Estimates for ideal, clean interfaces

Compound  Functional  Remark  Work of separation [J/m²]
Ru(10-10)/AgAlSe2(110) stack  ML-predicted r²SCAN+rVV10  this method failed a lab check: work of separation  2.23
NaI(100)/SrZn2P2(10-11) stack  ML-predicted r²SCAN+rVV10  -  0.28
CuAu(101) in contact with ZrSiO4(101) (zircon structure)  ML-predicted r²SCAN+rVV10  this method failed a lab check: a work of adhesion's change between two substrates  1
Pd(100)/YScO3(100) stack  ML-predicted r²SCAN+rVV10  this method failed a lab check: work of separation  1.7
Pd3Sn(111)/CaMg2Sb2(0001) stack  ML-predicted r²SCAN+rVV10  this method failed a lab check: work of separation  1.41
Ga(111)/CoGa3(100) stack  ML-predicted r²SCAN+rVV10  -  2.01
Fe(110) in contact with SiO2(001) (α-cristobalite structure)  ML-predicted r²SCAN+rVV10  this method failed a lab check: a work of adhesion's change between two substrates  2.33
YB2(10-11)/ThN(100) stack  ML-predicted r²SCAN+rVV10  -  1.72
Zr2Si(101)/Ni(110) stack  ML-predicted r²SCAN+rVV10  -  4.41
Al6Ge5(10-11)/BeSe(110) stack  ML-predicted r²SCAN+rVV10  -  0.84
Cr3C2(100)/Cu2CdSiTe4(103) stack  ML-predicted r²SCAN+rVV10  this method failed a lab check: work of separation  2.2
TiGe2(111)/Cu2SiS3(010) stack  ML-predicted r²SCAN+rVV10  this method failed a lab check: work of separation  1.05